Surrogate-model predictions for possibly hypothetical materials (not simulated directly).

1. tetragonal Li$_5$Cu [P4/mmm, tetragonal]: ML-DFT-r2SCAN colour CIELAB (L*) 96.1
2. orthorhombic VPd$_4$Au [Pmmm, orthorhombic]: ML-DFT-r2SCAN Curie Weiss temperature -453 K
3. YNi2Zn2Ge [P4/mmm]: ML-DFT-r2SCAN interband ε2 (1.25 eV) 18.8
4. orthorhombic V$_2$GePt$_3$ [Cmmm, orthorhombic]: ML-DFT-r2SCAN elastic constant (C33) 325 GPa
5. triclinic C$_9$H$_{24}$F$_2$Cr$_2$O [P$\bar{1}$, triclinic]: ML-r²SCAN + SOC r2SCAN gap with the coupling 2.59 eV
6. Ta3Nb3NiIr [Pm-3]: ML-DFT-r2SCAN Debye temperature 367 K
7. orthorhombic LaBiCuO$_4$ [P2$_1$2$_1$2$_1$, orthorhombic]: ML-r²SCAN+rVV10 volume 14.6 Å³ per atom
8. C20H8F12N2S8Ru2 [P-1]: ML-r²SCAN+rVV10 elastic constant (C44) 8.3 GPa
9. hexagonal Ti$_3$NiFe$_2$Sn$_3$ [P$\bar{6}$2m, hexagonal]: ML-DFT-r2SCAN universal anisotropy index 0.141
10. InP0.625Sb0.375/GaAs0.4375Sb0.5625 on InAs0.8125Sb0.1875(001): ML-HSE06 + SOC predicted second layer's gap 0.263 eV
11. trigonal tin carbide (SnC) [P3m1, trigonal], neutral Sn-site vacancy, Sn-rich growth conditions: ML-DFT-r2SCAN unrelaxed formation energy 5.2 eV
12. Ba$_2$PbO$_4$(001) (I4/mmm) on top of LiF(100) (Fm$\bar{3}$m): ML-r²SCAN+rVV10 with HSE06 band edges conduction offset (film less substrate) -5.41 eV
13. Na2CaMn2V2SiO12 [I41/acd]: ML-DFT-r2SCAN predicted gap slope with log volume 1.37 eV
14. monoclinic Tl$_2$CaNpTe$_4$ [P2/m, monoclinic]: ML-r²SCAN+rVV10 electron density of states mass 5.7 m_e
15. tetragonal ScFe$_2$Ga$_4$ [I4/mmm, tetragonal]: ML-DFT-r2SCAN bulk over shear modulus 1.67
16. rhombohedral Y$_3$Mg$_2$P$_3$O$_{14}$ [R$\bar{3}$m, rhombohedral]: ML-DFT-HSE06 refractive index 1.73
17. rhombohedral CaMg$_3$Ti$_2$Ge$_2$O$_{12}$ [R$\bar{3}$, rhombohedral]: ML-DFT-r2SCAN elastic constant (C13) 101 GPa
18. BaMg4Zn4 [P42/nmc]: ML-DFT-r2SCAN interband ε2 (2 eV) 19.1
19. PbGeF6 [R-3m]: ML-r²SCAN shifted to the HSE06 gap refractive index at 589 nm (along c) 1.64
20. GaAl4Sb5 [Imm2], Mn on Al's site, in the growth that favours it most: ML-r²SCAN+rVV10 with HSE06 band edges (remark: further charges may be stable) formation energy with Fermi level at valence band top (charge 0) 1.05 eV
21. orthorhombic SrLa$_5$Mg$_6$ [Immm, orthorhombic]: ML-DFT-r2SCAN absorption of a small sphere in water (700 to 1350 nm) 5.56 μm²/μm³
22. hexagonal Sr$_5$Ce$_4$Y$_2$Bi$_2$O$_{20}$ [P6$_3$/m, hexagonal]: ML-r²SCAN shifted to the HSE06 gap + SOC predicted onset above band gap 0.158 eV
23. monoclinic Ti$_3$Si$_3$Ni$_{28}$Os [P2/m, monoclinic]: ML-DFT-r2SCAN isochoric specific heat at 298 K 0.383 J/(g K)
24. SrAu2Ge2 [I4/mmm]: ML-DFT-r2SCAN elastic constant (C66) 14.2 GPa